Values estimated by a neural network for known or invented materials:

| crystal | space group | theory | electron effective mass m_e* along the c direction [m0] |
|---|---|---|---|
| Tb(SeO3)Br | Pnma | ML-DFT (r2SCAN) | 6.7 |
| ordered Cs1.5K0.5LiAs | P3m1 | ML-r²SCAN+rVV10 | 0.246 |
| BaMgF6 | R-3 | ML-DFT (r2SCAN) | 10.0 |
| Mg4Nb2WO12 | R-3 | ML-DFT (r2SCAN) | 3.1 |
| SrMn5O7F | R3m | ML-r²SCAN+U | 4.2 |
| SrMn2F6 | R-3 | ML-r²SCAN+U | 0.57 |
| Rb2Mg2Si2O7 | P-31m | ML-DFT (r2SCAN) | 0.42 |
| AgV2F11 | I4/mcm | ML-DFT (r2SCAN) | 17.6 |
| Ga(NH3)2Br3 | C2/m | ML-r²SCAN+rVV10 | 0.43 |
| FrHoSe2 | P31m | ML-r²SCAN+rVV10 | 0.57 |
| NASICON-type KZr2(AsO4)3 | - | ML-DFT (r2SCAN) | 4.0 |
| ordered GaSb0.5As0.5 | Pna21 | ML-r²SCAN+rVV10 | 0.056 |
| Sr4HfP4 | Pnna | ML-r²SCAN+rVV10 | 0.88 |
| Rb4CrF6 | P4/mnc | ML-r²SCAN+U+rVV10 | 0.73 |
| Au2SiSe3 | Pnnm | ML-r²SCAN+rVV10 | 0.40 |
| SrCeO2I | Cmcm | ML-r²SCAN+U | 0.80 |
| lutetium cobalt oxide (LuCoO3) | Pnma | ML-r²SCAN+U | 1.46 |
| Sm3ZnCrS7 | P63 | ML-DFT (r2SCAN) | 2.02 |
| Na2TlCl5 | Pnma | ML-r²SCAN+rVV10 | 0.84 |
| Ag2NiCl4 | Cmmm | ML-r²SCAN+U | 3.1 |
| Sr2YAlO5 | Cmc21 | ML-DFT (r2SCAN) | 0.59 |
| NH4NaCaF4 | Pna21 | ML-DFT (r2SCAN) | 0.57 |
| Cs3ZnF5 | Pnn2 | ML-DFT (r2SCAN) | 0.49 |
| STiV2O10 | Cm | ML-r²SCAN+rVV10 | 5.5 |
| CdCrF5 | C2/c | ML-r²SCAN+U | 0.75 |
| RbKPtSe2 | Imm2 | ML-r²SCAN+rVV10 | 6.2 |
| GdHI2 | R3m | ML-r²SCAN+rVV10 | 10.0 |
| Cu3V2Si4O14 | C2/c | ML-r²SCAN+U | 7.4 |
| Rb3MgZn2SeF9 | R-3 | ML-DFT (r2SCAN) | 2.51 |
| Na2Ni3O5 | P-1 | ML-r²SCAN+U | 2.60 |
| calcium monoaluminate (CaAl2O4) | Pbcm | ML-DFT (r2SCAN) | 0.60 |
| K2TeI2Cl4 | I4/m | ML-r²SCAN+rVV10 | 0.274 |